Estimates for ideal, clean interfaces

Q: What does ML-r2SCAN+rVV10 give for PdAs₂(100) with a RuO₂(110) overlayer?
A: The separation work is 1.9 J m-2.

Q: What does ML-r2SCAN+rVV10 give for P4/mbm Hf3Ge2(100) on Pm-3m CuAu3(110)?
A: The separation work is 3.6 J m-2.